Estimates for ideal, clean interfaces

[estimated r2SCAN+rVV10] Pmc21 ScAlN2(110) [wurtzite (10-10)] on Pm-3m CsPbF3(110): work per unit area to separate the interface into two free surfaces = 1.1 J m-2
[estimated r2SCAN+rVV10] fcc Ni(110) on an orthorhombic KCuO2(110) substrate (remark: this method failed a lab check: work of separation): work per unit area to separate the interface into two free surfaces = 1.5 J m-2
[estimated r2SCAN+rVV10] L12 ScRh3(100) on a cubic SrSe(100) substrate (remark: this method failed a lab check: work of separation): work per unit area to separate the interface into two free surfaces = 1.5 J m-2
[estimated r2SCAN+rVV10] Pm-3m TbMg(100) on I4/mmm Pt2Si(100): work per unit area to separate the interface into two free surfaces = 3.7 J m-2
[estimated r2SCAN+rVV10] R-3m Bi2Te3(0001) on Fm-3m Na2S(111): work per unit area to separate the interface into two free surfaces = 0.3 J m-2
[estimated r2SCAN+rVV10] orthorhombic CaH2(011) on an orthorhombic MoO3(100) substrate: work per unit area to separate the interface into two free surfaces = 0.9 J m-2
[estimated r2SCAN+rVV10] orthorhombic PdGe(101) on an orthorhombic Pd7Se4(010) substrate: work per unit area to separate the interface into two free surfaces = 2.3 J m-2
[estimated r2SCAN+rVV10] hexagonal Cd(0001) on a rhombohedral ZnGeO3(0001) substrate (remark: this method failed a lab check: work of separation): work per unit area to separate the interface into two free surfaces = 0.8 J m-2
[estimated r2SCAN+rVV10] tetragonal NbAs(001) on a cubic K2SnCl6(110) substrate (remark: this method failed a lab check: work of separation): work per unit area to separate the interface into two free surfaces = 1.9 J m-2
[estimated r2SCAN+rVV10] β′-NbRu(110) on a cubic TiC(100) substrate: work per unit area to separate the interface into two free surfaces = 3.8 J m-2
[estimated r2SCAN+rVV10] cubic ZrMo2(111) on a CsCl-type NdCd(111) substrate: work per unit area to separate the interface into two free surfaces = 3.9 J m-2
[estimated r2SCAN+rVV10] Pm-3m AuZn(111) on P-3m1 AgScSe2(10-10) (remark: this method failed a lab check: work of separation): work per unit area to separate the interface into two free surfaces = 1.1 J m-2
[estimated r2SCAN+rVV10] monoclinic As2Se3(010) on a matlockite-type PbBrF(001) substrate: work per unit area to separate the interface into two free surfaces = 0.2 J m-2
[estimated r2SCAN+rVV10] interface between Ce(001) and baddeleyite-type HfO2(001) (remark: this method failed a lab check: a work of adhesion's change between two substrates): reversible work per unit area to separate the interface into two free surfaces = 2.1 J m-2
[estimated r2SCAN+rVV10] interface between Ni(001) and RuB2(210) (remark: this method has passed no lab check, and failed one on pairs that react): reversible work per unit area to separate the interface into two free surfaces = 4.1 J m-2
[estimated r2SCAN+rVV10] cubic SiC2N4(100) on an orthorhombic Ba2ZnAs2(010) substrate: work per unit area to separate the interface into two free surfaces = 0.8 J m-2
[estimated r2SCAN+rVV10] fcc Cu(111) on a hexagonal Be(0001) substrate: work per unit area to separate the interface into two free surfaces = 3.5 J m-2
[estimated r2SCAN+rVV10] cubic MgAl2O4(100) on a rhombohedral CuGaO2(01-12) substrate: work per unit area to separate the interface into two free surfaces = 1.8 J m-2
[estimated r2SCAN+rVV10] interface between Sr(111) and CaWO4(001) (remark: this method failed a lab check: a work of adhesion's change between two substrates): reversible work per unit area to separate the interface into two free surfaces = 1.1 J m-2
[estimated r2SCAN+rVV10] orthorhombic Ta3S2(010) on a tetragonal MgF2(100) substrate (remark: this method failed a lab check: work of separation): work per unit area to separate the interface into two free surfaces = 0.5 J m-2
[estimated r2SCAN+rVV10] trigonal SrMg2Sb2(0001) on an orthorhombic Rb2PtS2(011) substrate: work per unit area to separate the interface into two free surfaces = 0.4 J m-2
[estimated r2SCAN+rVV10] orthorhombic Cu3Ge(100) on an orthorhombic TcP3(100) substrate (remark: this method failed a lab check: work of separation): work per unit area to separate the interface into two free surfaces = 2.1 J m-2
[estimated r2SCAN+rVV10] trigonal ZrTe2(0001) on an orthorhombic LaRh(001) substrate: work per unit area to separate the interface into two free surfaces = 1.3 J m-2
[estimated r2SCAN+rVV10] tetragonal AcOCl(001) on a monoclinic BaBiO3(010) substrate: work per unit area to separate the interface into two free surfaces = 1 J m-2